Estimated by a model fitted to DFT

With ML-r2SCAN+rVV10, we obtain for CuMnAs(001) on top of Nb3Sn(111) a work of separation of 3.45 J m-2. With ML-r2SCAN+rVV10, we obtain for Al(100) on top of NiTe2(0001) a work of separation of 0.89 J m-2. Calculations on TiAl(001) on top of SrHfO3(001) with ML-r2SCAN+rVV10 (remark: this method failed a lab check: work of separation) yield a work of separation of 2.29 J m-2. Calculations on cubic PbTiO3(100) on top of Sm2O2Te(102) with ML-r2SCAN+rVV10 yield a work of separation of 1.76 J m-2. Calculations on P-3m1 Ta2C(10-10) on Fm-3m Au(111) with ML-r2SCAN+rVV10 yield a work of separation of 4.4 J m-2. With ML-r2SCAN+rVV10, we obtain for La2BiO2(101) on top of CuGaS2(110) (remark: this method failed a lab check: work of separation) a work of separation of 0.81 J m-2. With ML-r2SCAN+rVV10, we obtain for PdTe2(0001) on top of BaNbO3(100) a work of separation of 1.21 J m-2. With ML-r2SCAN+rVV10, we obtain for Tm(0001) on top of NbGa3(101) a work of separation of 3.17 J m-2. With ML-r2SCAN+rVV10, we obtain for TaB2(10-11) on top of SiSe2(110) (remark: this method failed a lab check: work of separation) a work of separation of 0.33 J m-2. With ML-r2SCAN+rVV10, we obtain for Au(001) bonded to VSi-terminated V3Si(001) (remark: this method has passed no lab check, and failed one on pairs that react) a work of separation of 3.33 J m-2. Calculations on Al(111) on top of Cu6Sn5(100) with ML-r2SCAN+rVV10 yield a work of separation of 1.61 J m-2. With ML-r2SCAN+rVV10, we obtain for I4/mmm Hf3Te2(001) on P63/mmc Pm(0001) a work of separation of 1.44 J m-2. With ML-r2SCAN+rVV10, we obtain for Pt2Ge(10-10) on top of CaSO4(010) (remark: this method failed a lab check: work of separation) a work of separation of 0.38 J m-2. Calculations on Ta2C(10-10) on top of RbO(011) with ML-r2SCAN+rVV10 (remark: this method failed a lab check: work of separation) yield a work of separation of 2.37 J m-2. With ML-r2SCAN+rVV10, we obtain for ScAl3(100) on top of TiSi2(010) [Fddd] a work of separation of 2.46 J m-2. With ML-r2SCAN+rVV10, we obtain for YbIn(110) on top of Si2N2O(110) (remark: this method failed a lab check: work of separation) a work of separation of 2.26 J m-2. Calculations on TiTe2(0001) on top of YMg(110) with ML-r2SCAN+rVV10 yield a work of separation of 1.62 J m-2. Calculations on YPt2(110) on top of Ta(110) with ML-r2SCAN+rVV10 yield a work of separation of 4.17 J m-2. With ML-r2SCAN+rVV10, we obtain for Nb2AlC(0001) on top of rhombohedral GeTe(11-20) (remark: this method failed a lab check: work of separation) a work of separation of 2.98 J m-2. With ML-r2SCAN+rVV10, we obtain for Pd(111) on TiSi2(001) (C54 structure) (remark: this method has passed no lab check, and failed one on pairs that react) a work of separation of 4.27 J m-2. Calculations on WN(10-10) on top of ThTe(110) with ML-r2SCAN+rVV10 yield a work of separation of 2.39 J m-2. With ML-r2SCAN+rVV10, we obtain for fcc Co(111) on top of YCu5(11-21) a work of separation of 3.38 J m-2. With ML-r2SCAN+rVV10, we obtain for P6/mmm YSi2(10-11) on Cmcm ZrTe5(021) a work of separation of 0.69 J m-2. With ML-r2SCAN+rVV10, we obtain for HfTe2(0001) on top of NdCuS2(001) (remark: this method failed a lab check: work of separation) a work of separation of 0.3 J m-2.